These calculated values have been blurred a little, so none is exact.

For Al on Ga's site next to interstitial Li in β-Ga2O3 (C2/m), the approximate hybrid DFT (HSE06) binding energy E_b for Fermi level at the conduction band minimum (energy released on pairing) is 0.1 eV.
The approximate hybrid DFT (HSE06) migration barrier in the (0 0 1) plane for migration of the magnesium interstitial in InGaAs2 (P-4m2, tetragonal, ordered zinc-blende, 2+ charge state) is about 0.37 eV.
Modelling P substituting for Ge in the film of an amorphous Ti0.50(Si,Ge)0.50 contact on Si0.5Ge0.5 (site 3, 5 Ti and 2 Ge neighbors, sample 3) with approximate HSE06 (Ansatz, unrelaxed, k points: 2), one finds that the ΔSBH for electrons is about -0.05 eV.
The ΔSBH for electrons for a substitutional tin impurity at the a-Ti0.33(Si,Ge)0.67-on-Si0.5Ge0.5 contact (sample 4, atomic plane 4, Si site 1, first shell of 1 Ge and 3 Si), according to approximate HSE06 + spin-orbit coupling, is about -0.1 eV.
Method: approximate DFT (r2SCAN); property: energy at the As site in bulk In0.5Al0.5As relative to the main interface site; structure: the In0.5Al0.5As/In0.5Ga0.5As(001) heterojunction with an interfacial Te_As defect (1.44×10¹⁴ atoms/cm²); value: 0.30 eV.
